compound; space group; method; estimated band gap [eV]
Ge14NiFeO16; No. 47; ML-r2SCAN+U; 1.42
LiFe2O3; No. 52; ML-r2SCAN+U; 1.26
CsNiCo2F8; No. 65; ML-r2SCAN+U; 0.00
Sr4P2O; No. 61; ML-r2SCAN+rVV10; 1.68